Properties predicted by machine learning for real and hypothetical materials

Calculations on I41md TaAs(001) on P4/mmm CuAu(001) with ML-r2SCAN+rVV10 (remark: this method failed a lab check) yield a work of interfacial separation of 4.32 J/m².
Calculations on the cubic ZnGa2O4 (110)/cubic C (110) interface, coincidence cell 2 with ML-r2SCAN+rVV10 (remark: this method failed a lab check) yield a work of interfacial separation of 1.86 J/m².